## BaLiO$_{7}$Pb$_{2}$Re in No. 2, T = 300 K
ML-DFT (r2SCAN) results
isotopically pure lattice thermal conductivity: 0.88 W/(m K)

## AcLaSb$_{4}$Se$_{12}$Y$_{2}$ in No. 1, temperature: 300
ML-r2SCAN+rVV10 results
mean lattice thermal conductivity with one isotope of each element at 300 K by the Boltzmann equation in r2SCAN: 0.68 W/(m K)

## α-W, isolated Co impurity
ML-DFT (r2SCAN) results
heat of solution from its element: 1.19 eV

## SrCa7Zr6Pd2 in P21/m
ML-DFT (r2SCAN) results
shear modulus: 16.8 GPa

## AgGa3P2S2 in P-4m2, (114) surface
ML-r2SCAN+rVV10 results
surface energy: 0.81 J/m²

## lanthanum gallate (120) (orthorhombic perovskite structure) covered by iridium(001)
ML-r2SCAN+rVV10 with HSE06 band edges results
electron barrier: 2.82 eV

## film of R$\bar{3}$m RbLaO$_{2}$(0001) on I4$_{1}$/amd yttrium phosphate (100)
ML-r2SCAN+rVV10 with HSE06 band edges results
valence offset (film less substrate): 6.05 eV

## Hf-terminated strontium hafnate (010) (orthorhombic perovskite structure) covered by antimony(0001)
ML-r2SCAN+rVV10 with HSE06 band edges results
electron barrier: 3.36 eV

## amorphous Si58Sc15Y14Al13 oxynitride with 23% N
an ML model of a learned potential results
density: 3.18 g/cm³

## O$_{3}$Te in No. 2, O vacancy (V$_{O}$)
ML-DD-RSH-CAM results
remark: further charges may be stable
transition level above valence band (+1/0): 2.94 eV

## NdRh4Ag in I4/mmm, (114) surface
ML-r2SCAN+rVV10 results
surface energy: 1.97 J/m²

## rhenium trioxide (110) (rhenium trioxide structure) covered by calcium(111)
ML-r2SCAN+rVV10 results
remark: this method failed a lab check
work of separation: 3.96 J/m²

## As$_{4}$Ba$_{3}$CuLa in No. 13, Cu vacancy (V$_{Cu}$), growth conditions giving the lowest defect formation energy
ML-r2SCAN with HSE06 band edges results
remark: further charges may be stable
formation energy with Fermi level in mid gap: 0.54 eV

## amorphous SiO$_{2}$/HfO$_{2}$ interface modified by an oxide layer of 75 at.% Ba and 25 at.% Rb on a cation basis
ML-DFT (r2SCAN) results
remark: a learned potential made the glass; this method failed a lab check; the HfO2 is largely crystalline
threshold shift: -1.555 V

## titanium dioxide (101) (anatase structure) covered by Cu$_{3}$Au(111)
ML-r2SCAN+rVV10 results
remark: this method failed a lab check
work of separation: 0.72 J/m²

## a-As$_{63}$Se$_{37}$ (at.%)
an ML model of a learned potential results
density: 4.35 g/cm³